# Predictions of a model fitted to DFT

We ran ML-r2SCAN meta-GGA on Cs₂HfS₃ in P1 and found that its electronic permittivity is 3.79.